These calculated values have been blurred a little, so none is exact.

Entry for W$_{3}$La on HfO$_{2}$ (remark: a learned potential made the glass): approximate r2SCAN ideal work of separation with unrelaxed surfaces = about 3.0 J m⁻².
Turning to P-1 HfZrO4(101) [baddeleyite (-101)] on P-3m1 CaMg2As2(10-11), the approximate r2SCAN+rVV10 work of separation amounts to about 1.29 J m⁻².
Approximate HSE06 predicts the migration energy barrier E$_{m}$ parallel to the (0 0 1) plane for Zn-vacancy-assisted migration of Zn-site Sn in ZnO (neutral) to be about 1.03 eV.
With approximate r2SCAN, the energy to transfer the dopant from the Si$_{0.75}$Ge$_{0.25}$ interior to the interface for S in place of Ge or Si at the interface of Si on Si0.75Ge0.25(001) (0.83×10¹⁴ per cm²) (remark: the alloy is an ordered stand-in) is about -0.05 eV.
